Estimated by a model fitted to DFT

Calculations on tantalum(110) on KSnAs(101̄0) with estimated r²SCAN+rVV10 (remark: this method failed a lab check: work of separation) yield a work of separation of 2.07 J m⁻².

Calculations on SrAs(101̄0) on indium oxyfluoride (101) with estimated r²SCAN+rVV10 yield a work of separation of 1.96 J m⁻².

Calculations on neodymium aluminate (101̄4) on gadolinium aluminate (100) with estimated r²SCAN+rVV10 yield a work of separation of 3.25 J m⁻².

With estimated r²SCAN+rVV10, we obtain for Cu₃Sn(100) on cesium hexafluorogermanate (111) (remark: this method failed a lab check: work of separation) a work of separation of 0.25 J m⁻².

With estimated r²SCAN+rVV10, we obtain for zirconium(101̄1) on dysprosium oxytelluride (102) (remark: this method failed a lab check: work of separation) a work of separation of 2.19 J m⁻².

Calculations on the silver(001)–rhenium diboride (112̄0) interface with estimated r²SCAN+rVV10 (remark: this method has passed no lab check, and failed one on pairs that react) yield a work of separation of 2.76 J m⁻².

Calculations on Ru₂Si(001) on magnesium germanium phosphide (110) with estimated r²SCAN+rVV10 (remark: this method failed a lab check: work of separation) yield a work of separation of 3.02 J m⁻².

With estimated r²SCAN+rVV10, we obtain for titanium disilicide (021) (Cmcm) on samarium(0001) a work of separation of 2.93 J m⁻².

Calculations on gold(III) oxide (010) on KErS₂(0001) with estimated r²SCAN+rVV10 yield a work of separation of 0.81 J m⁻².

With estimated r²SCAN+rVV10, we obtain for praseodymium scandate (101) on barium magnesium tungstate (100) a work of separation of 2.51 J m⁻².

Calculations on dicobalt silicide (001) on monoclinic molybdenum dioxide (101̄) with estimated r²SCAN+rVV10 yield a work of separation of 2.03 J m⁻².

With estimated r²SCAN+rVV10, we obtain for niobium carbide (100) on AlInAs₂(100) [zincblende (110)] (remark: this method failed a lab check: work of separation) a work of separation of 0.86 J m⁻².